Predictions of a model fitted to DFT for known or invented materials (not first-principles results).

When LaMo3PdRu6Pb2 (space group Pbam) is calculated with ML-DFT (r2SCAN), the ΔEf is -0.07 eV atom⁻¹.